Rough figures, taken from calculations and perturbed at random

Task: estimate the approximate HSE06 result for the O vacancy adjacent to a B-on-Si substitution in quartz (silicon dioxide) (space group P3221).
Answer: binding energy Eb (EF at the CBM, energy released on pairing) -0.16 eV

Q: What does approximate HSE06 give for the O vacancy adjacent to an In-on-Zn substitution in wurtzite zinc(II) oxide?
A: The binding energy Eb ((In_{Zn}-V_{O})^{+3} from In_{Zn}^{+1} + V_{O}^{+2}, energy released on pairing) is -1.22 eV.

Q: What does approximate HSE06 give for a N-on-As substitution adjacent to a N-on-As substitution in ZB gallium(III) arsenide?
A: The binding energy Eb (EF at the CBM, energy released on pairing) is -0.05 eV.

Task: estimate the approximate HSE06 result for C on N's site next to In on Ga's site in wurtzite GaN (space group P63mc) (remark: C_N–In_Ga(+5) may not be converged).
Answer: transition level (+5/+3) below Ec 2.76 eV

Q: What does approximate HSE06 give for a C vacancy adjacent to a substitutional Be impurity in cubic diamond (carbon)?
A: The binding energy Eb (EF at the VBM, energy released on pairing) is 4.01 eV.

Q: What does approximate HSE06 give for the Ga vacancy adjacent to a Si-on-Ga substitution in CuAu-I ordered InGaAs2 (space group P-4m2) (ordered arrangement of the alloy atoms) (remark: Si_Ga–v_Ga can rearrange into a lower defect; v_Ga can rearrange into a lower defect)?
A: The binding energy Eb (neutral defects, energy released on pairing) is 1.68 eV.

Task: estimate the approximate HSE06 result for a Sc-on-Si substitution adjacent to a B-on-Si substitution in 4H-silicon carbide.
Answer: binding energy Eb ((B_{Si}-Sc_{Si})^{-2} from B_{Si}^{-1} + Sc_{Si}^{-1}, energy released on pairing) -0.7 eV

Q: What does approximate HSE06 give for an O interstitial defect adjacent to a N interstitial defect in c-silicon?
A: The binding energy Eb ((N_{i}-O_{i})^{+1} from N_{i}^{+1} + O_{i}^{0}, energy released on pairing) is 2.11 eV.

Task: estimate the approximate HSE06 result for Sc on Al's site next to interstitial N in wurtzite AlN (space group P63mc).
Answer: binding energy Eb ((Sc_{Al}-N_{i})^{-1} from Sc_{Al}^{0} + N_{i}^{-1}, energy released on pairing) 0.58 eV

Q: What does approximate HSE06 give for N on O's site next to interstitial F in monoclinic ZrO2 (space group P21/c) (remark: N_O–F_i(+6) can rearrange into a lower defect; the host may rearrange around N_O–F_i(+6); N_O–F_i(+6) may not be converged; N_O–F_i can rearrange into a lower defect; F_i(+1) can rearrange into a lower defect; F_i can rearrange into a lower defect)?
A: The binding energy Eb (Fermi level at the host's own trapped hole's level, energy released on pairing) is 1.82 eV.

Task: estimate the approximate HSE06 result for Cl on Te's site next to Ga on Cd's site in zinc-blende CdTe (space group F-43m).
Answer: binding energy Eb (neutral defects, energy released on pairing) 0.23 eV

Task: estimate the approximate HSE06 result for a N-on-O substitution adjacent to an Al-on-In substitution in c-indium sesquioxide (remark: the host may rearrange around Al_In–N_O(+4); the host may rearrange around Al_In–N_O(+3)).
Answer: transition level (+4/+3) above Ev 0.82 eV

Q: What does approximate HSE06 give for migration of the Ni interstitial in fluorite-type calcium fluoride (space group Fm-3m) (neutral charge state)?
A: The 3D migration barrier is 0.65 eV.

Task: estimate the approximate HSE06 result for the Zn vacancy adjacent to a Sn-on-Ga substitution in monoclinic IGZO (InGaZnO4) (space group P2/m) (ordered arrangement of the alloy atoms) (remark: the host may rearrange around v_Zn(0)).
Answer: binding energy Eb (neutral defects, energy released on pairing) 2.51 eV

Task: estimate the approximate HSE06 result for Ca on Ga's site next to Mg on Ga's site in beta-Ga2O3 (space group C2/m).
Answer: binding energy Eb (EF at midgap, energy released on pairing) -0.43 eV

Task: estimate the approximate HSE06 result for the La vacancy adjacent to a Sr-on-La substitution in rhombohedral perovskite lanthanum aluminum oxide.
Answer: binding energy Eb ((Sr_{La}-V_{La})^{-4} from Sr_{La}^{-1} + V_{La}^{-3}, energy released on pairing) -0.53 eV

Task: estimate the approximate HSE06 result for a W-on-Hf substitution adjacent to an Al-on-Hf substitution in monoclinic HZO (HfZrO4) (space group Pc) (ordered arrangement of the alloy atoms) (remark: some electrons of Al_Hf–W_Hf(-5) may be the host's own; Al_Hf–W_Hf(-5) may not be converged; some electrons of W_Hf(-4) may be the host's own).
Answer: binding energy Eb ((Al_{Hf}-W_{Hf})^{-5} from Al_{Hf}^{-1} + W_{Hf}^{-4}, energy released on pairing) -0.06 eV

Task: estimate the approximate r2SCAN result for vacancy-mediated N diffusion on the Se sublattice in bulk 2H-tungsten diselenide (space group P63/mmc) (1+ charge state).
Answer: E_mig within the (0 0 1) plane 3.51 eV

Q: What does approximate HSE06 give for antisite Si on the N sublattice adjacent to a Hf-on-Si substitution in beta-silicon nitride (space group P63/m) (remark: Hf_Si–Si_N(+3) may not be converged)?
A: The transition level (+3/+1) above Ev is 1.54 eV.

Task: estimate the approximate HSE06 result for migration of the vanadium interstitial in θ-aluminium oxide (space group C2/m) (2+ charge state, unpaired electrons: 3) (remark: r2SCAN's barrier changed by +0.36 eV from the smaller supercell to the larger, so it may not be converged in the cell's size; By the program's test, r2SCAN's top is a crossing of two electronic states, and not a smooth saddle).
Answer: migration barrier along [0 1 0] 1.15 eV

Task: estimate the approximate HSE06 result for antisite N on the O sublattice adjacent to a B-on-Si substitution in orthorhombic disilicon dinitride oxide (Si2N2O) (space group Cmc21).
Answer: binding energy Eb ((B_{Si}-N_{O})^{-2} from B_{Si}^{-1} + N_{O}^{-1}, energy released on pairing) -1.22 eV

Q: What does approximate HSE06 give for a vacancy of Zn next to a vacancy of Zn in ZnTe (space group F-43m) (remark: v_Zn–v_Zn can rearrange into a lower defect)?
A: The binding energy Eb ((V_{Zn}-V_{Zn})^{-3} from V_{Zn}^{-2} + V_{Zn}^{-1}, energy released on pairing) is -0.03 eV.

Q: What does approximate HSE06 give for migration of the Mg interstitial in bulk 2H-tungsten disulphide (space group P63/mmc) (2+ charge state)?
A: The E_mig within the (0 0 1) plane is 1.24 eV.

Task: estimate the approximate HSE06 result for Y on Hf's site next to interstitial H in monoclinic HfO2 (space group P21/c).
Answer: transition level (0/−2) above Ev 4.65 eV